Predictions of a model fitted to DFT for known or invented materials.

Cs6AlSb3 (P21/m, #11), (001) slab, from the bulk band edges | ML-HSE | ionisation energy: 1.96 eV
Zr2Fe2O7 (C2/c), (100) surface, from the bulk band edges | ML-r²SCAN | ionisation energy: 6.82 eV